orthorhombic Zr2Ca3O7 (Cmcm, #63)
functional: ML-PBE0
electronic part of the relative permittivity (εel): 3.75

ZrGeO4(112) deposited on ZrSe3(001), coincidence cell 2
functional: ML-r²SCAN+rVV10 with HSE06 band edges
valence band step from ZrSe3 to ZrGeO4: -2.49 eV

Sr2SiS4 (Pnma), (010) surface, from the bulk band edges
functional: ML-r²SCAN+rVV10
ionisation energy: 5.55 eV

amorphous Ti0.8Y0.2O1.9 in contact with InP
functional: ML-r²SCAN with hybrid band edges
remark: a learned potential made the glass; this method failed a lab check
electron tunneling barrier: 1.40 eV

tetragonal ZnAg2SiSe4 (I-4, #82), temperature: 300
functional: ML-r2SCAN meta-GGA
directionally averaged lattice thermal conductivity κl at 300 K for a monoisotopic composition (Peierls–Boltzmann equation, r2SCAN): 0.52 W m-1 K-1

GdIn3O6 (P21/m)
functional: ML-HSE06 hybrid DFT
electronic part of the relative permittivity (εel): 4.26

La4Cr2O (R-3)
functional: ML-r2SCAN meta-GGA
bulk modulus K: 43.1 GPa

orthorhombic RuY2O7 (Cmcm, #63)
functional: ML-r²SCAN+rVV10
shear elastic modulus: 47.5 GPa

trigonal Cu4In3La2 (P-3m1, #164)
functional: ML-r2SCAN meta-GGA
unscreened plasma frequency: 3.79 eV

triclinic dipotassium sodium citrate (P-1, #2), nitrogen dopant on an oxygen site
functional: ML-r²SCAN+rVV10 with HSE06 band edges
remark: further charges may be stable
acceptor ionization energy (0/−): 3.68 eV

non-crystalline Al2O3-MgO-SiO2 (molar ratio 38.9:40.3:20.8)
functional: ML-r²SCAN+rVV10
remark: a learned potential made the glass
Young's modulus E: 127 GPa

rhombohedral NiTi3Bi2P6O24 (R3, #146)
functional: ML-HSE06 hybrid DFT
estimated electronic band gap: 2.66 eV

rhombohedral MnBi6Te10 (R-3m, #166)
functional: ML-r²SCAN+rVV10
valence-band hole effective mass: 0.49 m_e

Sr3IrIn (P21/m), (10-3) surface
functional: ML-r2SCAN meta-GGA
workfunction: 2.72 eV

monoclinic boron monoselenide (C2/m, #12), hydrogen interstitial
functional: an ML model of the study of a defect (r²SCAN+rVV10, against HSE06's band edges)
remark: further charges may be stable
defect formation energy E_f (EF at midgap, most favorable chemical potentials): 2.35 eV

monoclinic Al3Co2La5 (P2/m, #10)
functional: ML-DFT (PBEsol)
electrical resistivity at 300 K: 195 μΩ cm

non-crystalline Co34As25Se23S18
functional: ML-r²SCAN with HSE06's shift
remark: a learned potential made the glass; this method failed a lab check
estimated optical gap E_opt from Tauc extrapolation: 1.87 eV

Rh (Fm-3m), dilute Y solute
functional: ML-r2SCAN meta-GGA
impurity solution energy relative to its pure element: -1.12 eV

MgVP2O6N (C2)
functional: ML-r²SCAN+U
CBM effective mass: 14.4 m_e

monoclinic FeNb3Ta3P3O24 (Pc, #7)
functional: ML-r2SCAN meta-GGA
shear elastic modulus: 59 GPa

monoclinic In2SiO5 (Pc, #7)
functional: ML-r²SCAN and HSE06
electronic part of the relative permittivity (εel): 3.36

CaGe0.5Sn0.5O3/CaSnO3 heterojunction (substrate: K0.5Na0.5NbO3(001))
functional: an ML model of a dielectric-dependent hybrid + SOC
remark: this method failed a lab check
valence band step from CaSnO3 to CaSn0.5Ge0.5O3: 0.24 eV

rhombohedral Ni2Te3 (R-3, #148), (0001) face
functional: ML-r2SCAN meta-GGA
workfunction: 4.64 eV

orthorhombic CuPbAsS3 (Pmn21, #31), neutral missing sulfur atom, S-rich
functional: ML-r2SCAN meta-GGA
defect formation enthalpy ΔHf: 1.47 eV